Machine-learning estimates for known or invented materials (not first-principles results)

Formula, Method, Remark, Electron barrier [eV]
LaNi3 on InAs(001), ML-r2SCAN with HSE06 band edges, this method failed a lab check, -0.73
MgIr2/AlGaN2 (000-1) contact, ML-r2SCAN with HSE06 band edges, this method failed a lab check, 2.06